Values estimated by a neural network for real and hypothetical materials (not first-principles results)

When Li4MgP2 (R3m, #160) is calculated with ML-r²SCAN+rVV10, the cell volume per atom is 15.4 Å3/atom. When Sr3FeN2 (C2/c) is calculated with ML-r2SCAN, the magnetic moment is 0.000 μB per atom. When LaScIn5Si4 (P3m1) is calculated with ML-r2SCAN, the DOS(E_F) is 0.316 per eV per atom. We ran ML-r²SCAN with spin–orbit coupling on Al4GeO8 (C2/m, #12) and found that its electronic band gap at the r2SCAN+SOC level is 4.79 eV.